Within ML-r²SCAN, Ba₂Au₇Ge (space group P4̄m2, no. 115) is found to have a Fermi velocity v_F (rms) of 6.29 ×10⁵ m/s. Nb3Hf8Pd (space group Pmmm) was studied in ML-r²SCAN, where its Fermi velocity v_F (rms) equals 2.61 ×10⁵ m/s.